Estimates, from a fitted model

Columns: ML-estimated band gap [electronvolts]; ML-estimated enthalpy of formation [eV per atom]; ML-estimated highest phonon frequency [meV]
CsHgLiO2: 3.41 -1.33 88.0
Li2Ti3O7 (lithium trititanate): 3.59 -3.10 103
Zr0.73Ti0.27S3: 1.57 -1.50 68.6
KS1.4Te0.6Ti: 1.07 -1.47 46.4
Ag4AlK2PrSe6: 1.76 -0.98 41.0
KN5Sr: 4.47 -0.24 251
Hg6MgNa4O21S6: 3.92 -1.45 135
Sm2Zn15Sb4Se9S15: 2.03 -0.89 43.6